Learned estimates of DFT results for real and hypothetical materials

According to ML-r²SCAN+rVV10 with HSE06 band edges, a film of P63mc CdS(10-10) on Pnma Sb2Se3(100) has a hole barrier from the film into the substrate of -0.63 eV.
At the ML-r²SCAN+rVV10 with HSE06 band edges level, a film of P-3m1 BaMg2As2(10-11) on Cmcm MgTi2O5(001), fit 2 shows a hole barrier from the film into the substrate of 3.31 eV.
At the ML-r²SCAN+rVV10 with HSE06 band edges level, a film of Fm-3m KF(100) on I-42d ZnSnAs2(100) shows a hole barrier from the film into the substrate of -4.66 eV.
At the ML-r²SCAN+rVV10 with HSE06 band edges level, a film of P-3m1 Hf2N2S(01-11) on R-3m Ba3P2O8(01-15) shows a hole barrier from the film into the substrate of 3.22 eV.
According to ML-r²SCAN+rVV10 with HSE06 band edges, P63/mmc CuAlO2(10-10) on I4/mmm Ca2ZrO4(110) has a hole barrier from the film into the substrate of 1.18 eV.
At the ML-r²SCAN+rVV10 with HSE06 band edges level, a film of Cmcm KCuO2(010) on Ama2 Sr2SnS4(100) shows a hole barrier from the film into the substrate of -0.39 eV.
According to ML-r²SCAN+rVV10 with HSE06 band edges, a film of Pm-3m CsBr(110) on Ia-3 Y2O3(110) has a hole barrier from the film into the substrate of -0.27 eV.
According to ML-r²SCAN+rVV10 with HSE06 band edges, a film of R-3m GeSb2Te4(0001) on P21/c Ba3P14(010) has a hole barrier from the film into the substrate of 1.05 eV.
At the ML-r²SCAN+rVV10 with HSE06 band edges level, a film of P63/mmc LaSeF(10-10) on P4/nmm BiOI(001) shows a hole barrier from the film into the substrate of 1.57 eV.
According to ML-r²SCAN+rVV10 with HSE06 band edges, a film of Fm-3m CaF2(110) on P63/mmc BaNiO3(10-10) has a hole barrier from the film into the substrate of -2.66 eV.
According to ML-r²SCAN+rVV10 with HSE06 band edges, a film of I4/mmm La2O2Te(102) on Fm-3m K2Te(111) has a hole barrier from the film into the substrate of 0.90 eV.
According to ML-r²SCAN+rVV10 with HSE06 band edges, a film of R-3m RbLaO2(10-14) on I-42d AgAlSe2(101) has a hole barrier from the film into the substrate of -0.19 eV.